{"formula": "C16Rb10BrFO", "sg": "P-1", "xc": "ML-r2SCAN+rVV10", "average electron effective mass [m₀]": 1.28}
{"formula": "film of crystalline Zr3WC4 on Al2O3, with 4.5 O/nm² at the interface", "xc": "ML-r2SCAN meta-GGA", "remark": "a learned potential made the glass", "work per unit area to separate the interface without relaxation [J/m²]": 2.52}
{"formula": "ZnSiAsSb (102) surface", "sg": "I2_12_12_1", "xc": "an ML model of the study of adsorption in HSE06 (starting from r2SCAN+rVV10's structures)", "E_ads of CO (HSE06) [eV]": -0.50}
{"formula": "Re–diamond(111) interface", "xc": "ML-r2SCAN meta-GGA", "interface energy [J/m²]": 3.72}
{"formula": "Cu16Zn7GeSn8Se24S8", "sg": "P1", "xc": "ML-r2SCAN meta-GGA", "bulk modulus [GPa]": 65}
{"formula": "nickel", "sg": "R-3m", "case": "dilute Ge dopant", "xc": "ML-r2SCAN+rVV10", "enthalpy of solution from the pure element [eV]": -0.72}
{"formula": "In0.6875Ga0.3125As0.5P0.5/Al0.5625In0.4375As heterojunction, strained to InP (110)", "xc": "ML-HSE06+SOC", "remark": "this method failed a lab check", "CBO (In0.4375Al0.5625As − In0.6875Ga0.3125As0.5P0.5) [eV]": 0.46}
{"formula": "In0.3125Ga0.6875Sb/Al0.625Ga0.375As0.0625Sb0.9375 on In0.625Al0.375As(001)", "xc": "ML-HSE06+SOC", "remark": "this method failed a lab check", "CBO (Al0.625Ga0.375As0.0625Sb0.9375 − In0.3125Ga0.6875Sb) [eV]": 0.27}
{"formula": "Ti0.74Nb0.17Si0.09O2.085 glass", "xc": "ML-r2SCAN+rVV10", "remark": "a learned potential made the glass", "E_form [eV/atom]": -3.18}
{"formula": "I-42d CdGeAs2(100) on I-42d AgAlSe2(101), fit 3", "xc": "ML-r2SCAN+rVV10 with HSE06 band edges", "VBO (CdGeAs2 − AgAlSe2) [eV]": 1.08}
{"formula": "InP0.375As0.625/Cd0.5625Mg0.4375S0.6875Te0.3125 heterojunction, strained to In0.5Al0.5P (001)", "xc": "ML-HSE06+SOC", "remark": "this method failed a lab check", "CBO (Cd0.5625Mg0.4375S0.6875Te0.3125 − InAs0.625P0.375) [eV]": 0.46}
{"formula": "La4Ge2N", "sg": "Pmm2", "xc": "ML-r2SCAN meta-GGA", "plasma energy ħω_p [eV]": 1.77}
{"formula": "Hf2N2S(01-11) [P-3m1]/Si(100) [Fd-3m] interface, coincidence cell 3", "xc": "ML-r2SCAN+rVV10 with HSE06 band edges", "VBO (Hf2N2S − Si) [eV]": -0.97}
{"formula": "RbBS3", "sg": "P2_1/c", "xc": "ML-r2SCAN+rVV10", "formation energy from the elements [eV/atom]": -0.86}
{"formula": "Al0.63Ta0.22Si0.15O1.795 glass", "xc": "ML-r2SCAN+rVV10", "remark": "a learned potential made the glass", "E_form [eV/atom]": -3.11}
{"formula": "Ag2ZrIn", "sg": "Fm-3m", "xc": "ML-r2SCAN meta-GGA", "plasma energy ħω_p [eV]": 4.82}